Surrogate-model predictions for real and hypothetical materials (not first-principles results):

ML-r2SCAN+rVV10 run on monoclinic LuGdK₂O₄ [P2/m], (111) facet finished: ionization potential (IP) = 3.8 eV
ML-r2SCAN with HSE06 band edges run on monoclinic Mn₂Ge₃As₃ [C2], O_As, in the growth environment that most promotes this defect (remark: further charges may be stable) finished: formation energy ΔE_f with the Fermi level at the center of the bandgap = 2.0 eV
ML-r2SCAN with hybrid band edges run on amorphous La2Si2O7 on GaN (remark: a learned potential made the glass; this method failed a lab check) finished: conduction band offset E_c(La₂Si₂O₇) − E_c(GaN) = 2.8 eV
ML-r²SCAN run on orthorhombic Y₄F₃Zn [Pmm2] finished: Drude plasma energy ħΩ_p = 2.5 eV
ML-r²SCAN run on amorphous SiO₂/HfO₂ with a mixed-oxide dipole layer (75% Ga, 25% Sm) (remark: a learned potential made the glass; this method failed a lab check; the HfO2 is largely crystalline) finished: shift in threshold voltage = -0.08 V
ML-r²SCAN run on orthorhombic Ba₄ScGa₇Si₄Ag₄ [Cmcm] finished: shear modulus G = 35 GPa
ML-r²SCAN run on W on AlP(001) finished: specific interfacial energy = 2.0 J/m^2
ML-r²SCAN run on rhombohedral HgGeN₂ [R-3m], pair of Ge_N and N_Ge antisite defects, charge: 0 finished: energy required to interchange two atoms on nearby lattice sites = 6.1 eV
an ML model of a learned potential run on glassy Se₆₇S₁₅Ga₁₂Ge₆ finished: mass density (ρ) = 3.9 g/cm^3
ML-r²SCAN run on HgMnO2 [R-3m] (remark: without LO-TO splitting) finished: maximum zone-center phonon frequency (no LO-TO splitting) = 614 1/cm
ML-r2SCAN+rVV10 with HSE06 band edges run on Re(0001) on YOF(0001) (rhombohedral oxyfluoride structure) finished: electron barrier height = 3.0 eV
ML-r2SCAN+rVV10 run on glassy HfO₂-Ta₂O₅-TiO₂ (17.6 mol% Ta₂O₅ and 9.4 mol% TiO₂, balance HfO₂) (remark: a learned potential made the glass) finished: mass density (ρ) = 8.6 g/cm^3